Learned estimates of DFT results for possibly hypothetical materials (not calculations).

ML-r²SCAN run on ScAu/Ge(110) Schottky contact finished: interface energy = 0.10 J/m²
ML-r²SCAN run on ScPd2Ga/β-Ga2O3(001) Schottky contact finished: interface energy = -0.67 J/m²
ML-r²SCAN run on LaOs2/ZnTe(001) Schottky contact finished: interface energy = -0.90 J/m²
ML-r²SCAN run on Ca3Au/InP(100) Schottky contact finished: interface energy = -1.56 J/m²
ML-r²SCAN run on Ti2In5 on Si(110), with segregated O finished: interface energy = -0.35 J/m²
ML-r²SCAN run on Lu/O-terminated diamond(111) Schottky contact finished: interface energy = -7.06 J/m²
ML-r²SCAN run on ZrCu5/ZnTe(001) Schottky contact finished: interface energy = 0.59 J/m²
ML-r²SCAN run on Ti3Pd5/InGaP2(001) Schottky contact finished: interface energy = -0.05 J/m²
ML-r²SCAN run on TiP/β-Ga2O3(100) Schottky contact finished: interface energy = -0.83 J/m²
ML-r²SCAN run on PtCoO2 on N-terminated diamond(001) finished: interface energy = 1.48 J/m²
ML-r²SCAN run on RhSi/4H-SiC(000-1) Schottky contact finished: interface energy = 1.76 J/m²
ML-r²SCAN run on WNi4 on CdSe(000-1) finished: interface energy = 1.10 J/m²
ML-r²SCAN run on TiPt8/ZnO(000-1) Schottky contact finished: interface energy = 0.91 J/m²
ML-r²SCAN run on VRh3/AlP(001) Schottky contact finished: interface energy = 0.29 J/m²
ML-r²SCAN run on Ni2B/Si(111) Schottky contact finished: interface energy = 0.25 J/m²
ML-r²SCAN run on YIr/ZnTe(110) Schottky contact finished: interface energy = -0.29 J/m²
ML-r²SCAN run on ZrRh3 on BeTe(001) finished: interface energy = 0.44 J/m²
ML-r²SCAN run on HfC/AlN(10-10) Schottky contact finished: interface energy = 2.55 J/m²
ML-r²SCAN run on Ni2P/GaAs(100) Schottky contact finished: interface energy = 1.00 J/m²
ML-r²SCAN run on MgY/AlN(000-1) Schottky contact finished: interface energy = 1.07 J/m²
ML-r²SCAN run on Na/AlN(000-1) Schottky contact finished: interface energy = 1.86 J/m²
ML-r²SCAN run on Sc3RuC4/O-terminated diamond(100) Schottky contact finished: interface energy = -4.89 J/m²
ML-r²SCAN run on Nb3Sn on ZnO(0001) finished: interface energy = -1.49 J/m²
ML-r²SCAN run on Hf5Ga3/β-Ga2O3(100) Schottky contact finished: interface energy = -2.24 J/m²